Estimated by a model fitted to DFT

formula	theory	W_sep [J/m^2]
P-3m1 TiS2(0001) on Fm-3m CaF2(111)	ML-predicted r²SCAN+rVV10	0.2
film of CrO2(101) on Ta(100)	ML-predicted r²SCAN+rVV10	4.7
film of Ir(100) on YbIn(100)	ML-predicted r²SCAN+rVV10	4.1
film of GaSb(110) on La2Hf2O7(110)	ML-predicted r²SCAN+rVV10	0.5